Properties predicted by machine learning (not calculations)

Calculations on a bromine atom occupying a sulfur lattice site in monoclinic La₃₁SnO₃₂Se₈S₁₆ (Cm, No. 8) with ML-r²SCAN with HSE06 band edges (remark: further charges may be stable) yield a transition level ε(+1/0) measured from the VBM of 1.4 eV.
Calculations on a selenium atom occupying a phosphorus lattice site in monoclinic Ag₄CdP₁₂ (P2₁/c, No. 14) with ML-HSE06 hybrid DFT (remark: further charges may be stable) yield a transition level ε(+1/0) measured from the VBM of 1.1 eV.
With ML-DD-RSH-CAM, we obtain for a silicon atom occupying a phosphorus lattice site in orthorhombic Rb₃AuP₄ (Pmmn, No. 59) (remark: further charges may be stable) a transition level ε(+1/0) measured from the VBM of 0.3 eV.
Calculations on an antimony atom occupying a tin lattice site in monoclinic Sr₃Cd₂Ga₂SiSnP₈ (Pm, No. 6) with ML-DD-RSH-CAM (remark: further charges may be stable) yield a transition level ε(+1/0) measured from the VBM of 0.9 eV.